Estimates, from a fitted model

Na₂Cr₃As₃ has an ML-estimated Debye temperature of 317 K.